Values estimated by a neural network for known or invented materials

Compound & Symmetry & System & Method & Result \\
\hline
CsYS2O8 & I-4, no. 82 & neutral Cs-site vacancy, μ_Cs at the Cs-rich limit & ML-r2SCAN meta-GGA & defect formation energy 5.95 eV \\
Ca3Ti3BeZn2Se12 & P-1, no. 2 & evaluated at temperature T = 300 K & ML-r²SCAN+rVV10 & isotopically pure lattice thermal conductivity 1.09 W/(m K) \\
(101)-oriented Ca3Fe2O7 surface & I4/mmm, no. 139 & - & ML-r2SCAN meta-GGA & work function 4.49 eV \\
PbZr2O6 & C2/m & (010) surface & ML-r2SCAN meta-GGA & surface energy 1.06 J/m2 \\